Machine-learning estimates, not calculations

{"formula": "HfO2", "sg": "Pca21", "case": "interstitial F next to interstitial H", "xc": "ML-predicted hybrid DFT (HSE06)", "remark": "shallow levels aren't counted", "trap level E_t − E_v (2-/0) [eV]": 4.22}
{"formula": "SiC", "sg": "P63mc", "case": "W migration by the interstitial mechanism, 4H, charge +2", "xc": "ML-estimated DFT (r2SCAN)", "migration barrier [eV]": 2.36}